Estimated by a model fitted to DFT

Compound; Functional; Remark; Work of separation [J/m²]
hexagonal Pt2Ge(10-10)/cubic ScPdSb(110) interface; estimated r2SCAN+rVV10; this method failed a lab check: work of separation; 2.63
Ta(110) on Ga2O3(010) (β-gallia structure); estimated r2SCAN+rVV10; this method failed a lab check: a work of adhesion's change between two substrates; 3.53
hexagonal WC(10-10)/hexagonal Nb2AlC(10-10) interface; estimated r2SCAN+rVV10; -; 3.05
face-centered cubic Au(100)/B2 NdCd(110) interface; estimated r2SCAN+rVV10; -; 2.91
hexagonal Tc(0001)/orthorhombic SrSn(111) interface; estimated r2SCAN+rVV10; -; 2.16
cubic Fe(100)/cubic ZnGa2O4(110) interface; estimated r2SCAN+rVV10; this method failed a lab check: work of separation; 1.8
Pm-3m CsHgF3(100) on I-43m Ca4Al6O13(100); estimated r2SCAN+rVV10; -; 1.76
I4/mmm Pa(101) on I4/mcm Nb5Ge3(101); estimated r2SCAN+rVV10; -; 3.71
tetragonal Bi2O2Se(101)/hexagonal CaAgAs(10-10) interface; estimated r2SCAN+rVV10; -; 0.93
Pm-3m PrHg(110) on R-3m RbHoO2(0001); estimated r2SCAN+rVV10; this method failed a lab check: work of separation; 0.28
Pm-3m YAg(110) on C2/m CuAl(11-2); estimated r2SCAN+rVV10; -; 2.65
R-3m Bi(0001) on P63mc CdSe(11-20); estimated r2SCAN+rVV10; this method failed a lab check: work of separation; 0.3
cubic BaO(100)/monoclinic Gd3BiO3(100) interface; estimated r2SCAN+rVV10; -; 0.99
B2 YbIn(111)/zircon-type NbBO4(110) interface; estimated r2SCAN+rVV10; this method failed a lab check: work of separation; 1.67
Im-3m Mo(110) on C2/c Cu6Sn5(110); estimated r2SCAN+rVV10; -; 3.32
orthorhombic CoGe2(111)/orthorhombic InS(100) interface; estimated r2SCAN+rVV10; this method failed a lab check: work of separation; 0.7